Estimated by a model fitted to DFT

tetragonal MnAl(001)/CsCl-type ThTe(111) / surrogate r²SCAN+rVV10 / interfacial work of separation: 2.45 J/m2
tetragonal YSi2(103)/tetragonal FePd(001) / surrogate r²SCAN+rVV10 / interfacial work of separation: 4.21 J/m2